# Output of a DFT surrogate for known or invented materials (not simulated directly)

[ML-DFT (r2SCAN)] Rh₂BaB₂As (space group I4/mmm, no. 139): bulk modulus B = 116 GPa